Estimates, from a fitted model

ML-estimated thermal conductivity [W/(m K)]
MgGeP2 21.5
SrAl2S4 2.29
AgP₃TlBr₁₇ 0.432
orthorhombic barium silver lead selenide (BaAg₂PbSe₄) (#23) 0.441
lead tin sulfide (Pb₀.₇₄Sn₀.₂₆S) 0.65
KAlS2 2.34
tin telluride (SnTe₂) 1.66
Hg0.84Cd0.16Te 0.87